However they are worded, all statements below give machine-learned estimates of the named method's results, not calculations or measurements. Some random noise has been added.

Property: pairing energy for neutral defects (positive means attraction); system: a vacancy of La next to Sb on O's site in rhombohedral LaAlO3 (R-3c); ML-estimated DFT-HSE06 value: 6.9 eV.
Going by ML-estimated DFT-r2SCAN, the segregation energy (energy change on moving the dopant from inside the semiconductor to its most stable interface site) for a single Mo interstitial placed at the Eu-on-Ge(001) interface (remark: an idealized interface) should be about -4.0 eV.
If ML-estimated DFT-r2SCAN is used for an overlayer of Sn(100) on CoSi2(110) (fluorite type) with Cl at an areal density of 6.7 nm^-2 at the buried interface (remark: not checked against measurements), the resulting relaxed film-substrate work of separation is 0.1 J m⁻².
Method: ML-estimated DFT-HSE06; property: pairing energy (> 0 is attractive) for neutral defects; structure: a titanium–hydrogen defect pair (Ti_i–H_i) in zinc blende GaAs; value: 1.9 eV.
Within the ML-estimated DFT-HSE06 approximation, the pairing energy (neutral defects, energy released on pairing) for the Mg_In-B_i complex in CuAu-I ordered InGaAs2 (#115, ordered alloy) takes the value 1.0 eV.
For the segregation energy of an interface between RhGe and Si(001) containing the Cr_i defect (remark: an idealized interface), ML-estimated DFT-r2SCAN yields -1.5 eV.
ML-estimated DFT-HSE06 predicts the binding energy (positive if they attract) (between neutral defects) for a Fe interstitial defect complexed with the La vacancy in hexagonal La₂O₃ (P3̄m1, no. 164) to be 6.0 eV.
Evaluating the impurity-modified work of separation for an interface holding Cl at a coverage of 0.18 ML between Cu(001) and Al2O3(11-20) (corundum structure) (remark: not checked against measurements) with ML-estimated DFT-r2SCAN gives 0.2 J m⁻².
Here the relaxed film-substrate work of separation for Sr(001)/Ti-terminated TiB2(0001) (aluminium diboride type) with 1.4e15 atoms/cm² of Cl between film and substrate (remark: this method has passed no lab check, and failed one on pairs that react) is given by ML-estimated r2SCAN+rVV10 as 0.8 J m⁻².
ML-estimated DFT-HSE06 predicts the neutral-interstitial binding energy for interstitial Cl bound to a complex of one vacancy and one Sn on adjoining lattice sites in diamond cubic Si (Fd-3m) to be 2.82 eV.
With the ML-estimated DFT-HSE06 functional, the interstitial-to-cluster binding energy for a monovacancy with two Ge substituted in its first shell in diamond cubic silicon (Fd-3m) with one Na atom in an interstitial position attached (remark: all defects neutral) works out to 2.49 eV.
